Surrogate-model predictions

{"compound": "hafnium(IV) oxide", "space_group": "Pca2₁", "system": "tungsten-vacancy pair (W_Hf–v_Hf)", "method": "estimated HSE06", "remark": "shallow levels aren't counted", "transition level above valence band (-3/-4) [eV]": 4.37}